Estimates, from a fitted model

# ML-estimated elastic stiffness constant C12 [GPa]; ML-estimated thermal conductivity [W/mK]; ML-estimated linear thermal expansion coefficient [10⁻⁶ K⁻¹]; ML-estimated modulus of compression [gigapascals]; ML-estimated energy of formation [eV/atom]
cubic Co1.88FeGaZr0.12 (Fm-3m, #225): 147, 29.8, 11.7, 185, -0.29
FeSc12: 42.2, 6.6, 11.8, 59, -0.13
AlNi2.92P0.08: 148, 23.9, 12.7, 176, -0.43
Fe2.62Ga0.38O4: 144, 6.3, 9.9, 189, -1.74
hexagonal Lu0.75Hf0.25 (P63/mmc, #194): 39.1, 15.0, 8.7, 57, -0.09
Co0.2Ni0.8O: 129, 14.4, 11.2, 187, -1.27
CrPO3: 81, 5.6, 9.4, 76, -2.28
Cs6Sc2Ag3Cl15: 16.6, 0.421, 28.0, 22.9, -2.03
Sb0.02Bi0.98: 24.9, 9.5, 13.4, 33.9, 0.00
Ti0.78V0.22: 94, 13.0, 9.1, 107, -0.01
Sn0.13Ca0.87Se: 26.2, 1.75, 16.0, 52, -2.00
rubidium dibromoiodide (RbIBr2): 6.8, 0.500, 49.7, 9.5, -1.12
TmTeF: 35.3, 2.87, 13.7, 56, -2.79
Co0.98Cd0.02: 155, 117, 12.9, 182, 0.01
Ag0.99Na0.01: 88, 371, 19.4, 102, 0.00
Ta0.05W0.95: 203, 101, 4.7, 314, -0.02
Cd2.24Fe0.76S4: 38.0, 1.61, 10.6, 54, -0.61
cesium silver antimony iodide (Cs2AgSbI6): 14.6, 0.337, 28.3, 18.4, -0.93
Nb0.95Ti0.05C0.93: 124, 49.3, 7.5, 295, -0.73
Mn1.66Fe0.02Sn0.3B0.7: 70, 8.2, 13.0, 139, -0.25
Er2Co2Sn: 61, 6.0, 11.7, 92, -0.45
Ca4OBr6: 18.9, 1.03, 27.2, 29.3, -2.54
Gd0.8Yb0.2CoO2.058: 106, 3.40, 9.2, 137, -2.60
potassium thiogallate (KGaS2): 23.0, 2.77, 19.8, 31.5, -1.26